Surrogate-model predictions

Zr₂N₂S (0001) [P6₃/mmc] deposited on GaN (101̄0) [P6₃mc] by surrogate r2SCAN+rVV10 => separation work 1.44 J m⁻²
Pm-3m PbTiO3(100) on I-42m Cu2HgSiTe4(001) by surrogate r2SCAN+rVV10 => separation work 0.71 J m⁻²
Sc₃InN (100) [Pm3̄m] deposited on PtGe₂ (110) [Pnnm] by surrogate r2SCAN+rVV10 => separation work 2.64 J m⁻²
ZrRu (111) [Pm3̄m] deposited on RbSmO₂ (0001) [R3̄m] by surrogate r2SCAN+rVV10 (remark: this method failed a lab check: work of separation) => separation work 0.58 J m⁻²
Ni₂Si (101) [Pnma] deposited on Ti₅Se₄ (110) [I4/m] by surrogate r2SCAN+rVV10 => separation work 1.88 J m⁻²
PtIn₂ (110) [Fm3̄m] deposited on ThTe (110) [Pm3̄m] by surrogate r2SCAN+rVV10 => separation work 1.78 J m⁻²
Rh(001) on WO2(111) (tugarinovite structure) by surrogate r2SCAN+rVV10 (remark: this method has passed no lab check, and failed one on pairs that react) => ideal work of separation (W_sep) 2.42 J m⁻²
Fm-3m PbSe(111) on P-3m1 BaMg2As2(0001) by surrogate r2SCAN+rVV10 => separation work 0.86 J m⁻²
Bi (011̄5) [R3̄m] deposited on YSi₂ (112̄0) [P6/mmm] by surrogate r2SCAN+rVV10 => separation work 0.68 J m⁻²
interface between AgMg (110) and Re-terminated ReB₂ (0001) by surrogate r2SCAN+rVV10 (remark: this method has passed no lab check, and failed one on pairs that react) => ideal work of separation (W_sep) 3.29 J m⁻²
ScPd₃ (100) [Pm3̄m] deposited on MgB₂ (101̄1) [P6/mmm] by surrogate r2SCAN+rVV10 => separation work 3.25 J m⁻²
I4/mmm HfH2(101) on I41/amd TiO2(112) by surrogate r2SCAN+rVV10 (remark: this method failed a lab check: work of separation) => separation work 1.55 J m⁻²
Fd-3m YIr2(110) on Fm-3m CaO(100) by surrogate r2SCAN+rVV10 (remark: this method failed a lab check: work of separation) => separation work 1.19 J m⁻²
NbO (100) [Pm3̄m] deposited on MgB₂ (101̄1) [P6/mmm] by surrogate r2SCAN+rVV10 => separation work 3.38 J m⁻²
Ir₃Si (110) [I4/mcm] deposited on V (110) [Im3̄m] by surrogate r2SCAN+rVV10 => separation work 6.63 J m⁻²
RuS₂ (100) [Pa3̄] deposited on Al₂O₃ (100) [C2/m] by surrogate r2SCAN+rVV10 => separation work 0.49 J m⁻²
I4/mmm Sr4As2O(001) on P42/mnm ZnSb2O6(100) by surrogate r2SCAN+rVV10 => separation work 1.25 J m⁻²
ZrSi₂ (001) [Cmcm] deposited on TiGa₃ (112) [I4/mmm] by surrogate r2SCAN+rVV10 => separation work 2.35 J m⁻²
Pm-3m LaPb3(100) on Pnma GeS(100) by surrogate r2SCAN+rVV10 (remark: this method failed a lab check: work of separation) => separation work 0.89 J m⁻²
Ti (101̄0) [P6₃/mmc] deposited on LaBi (100) [Fm3̄m] by surrogate r2SCAN+rVV10 => separation work 2.13 J m⁻²
I4/mmm Y2BiO2(101) on Fm-3m Au(100) by surrogate r2SCAN+rVV10 => separation work 1.4 J m⁻²
NbIr (100) [P4/mmm] deposited on Zr₅Te₄ (100) [I4/m] by surrogate r2SCAN+rVV10 => separation work 2.45 J m⁻²
CaCrO₄ (101) [I4₁/amd] deposited on Sr₂Nb₂O₇ (010) [Cmc2₁] by surrogate r2SCAN+rVV10 => separation work 0.94 J m⁻²
Pt₃Ge (101) [I4/mcm] deposited on BaSnO₃ (100) [Pm3̄m] by surrogate r2SCAN+rVV10 (remark: this method failed a lab check: work of separation) => separation work 1.73 J m⁻²
Cu₃NbS₄ (100) [P4̄3m] deposited on Cu₃TaS₄ (100) [P4̄3m] by surrogate r2SCAN+rVV10 => separation work 1.26 J m⁻²
La (110) [Fm3̄m] deposited on Ir₃Ge₇ (110) [Im3̄m] by surrogate r2SCAN+rVV10 => separation work 3.1 J m⁻²
XeF₃ (111̄) [P2₁/c] deposited on PbSe (100) [Fm3̄m] by surrogate r2SCAN+rVV10 => separation work 1.52 J m⁻²
MnSb (101̄0) [P6₃/mmc] deposited on Ga₂O₃ (100) [C2/m] by surrogate r2SCAN+rVV10 (remark: this method failed a lab check: work of separation) => separation work 0.32 J m⁻²
P6/mmm LaGa2(0001) on P-62m CaAgAs(10-10) by surrogate r2SCAN+rVV10 (remark: this method failed a lab check: work of separation) => separation work 2.34 J m⁻²
Cu (110) [Fm3̄m] deposited on V₅Si₃ (110) [I4/mcm] by surrogate r2SCAN+rVV10 => separation work 3.64 J m⁻²
I4/m Ti5Te4(100) on P-3m1 Co2AlSi2(0001) by surrogate r2SCAN+rVV10 => separation work 0.78 J m⁻²
interface between Sc (0001) and NbSi₂ (0001) by surrogate r2SCAN+rVV10 (remark: this method has passed no lab check, and failed one on pairs that react) => ideal work of separation (W_sep) 3.79 J m⁻²